ML-r2SCAN gives Hf3Rh5 on AlGaAs2 (110) an interface energy of 0.8 J/m².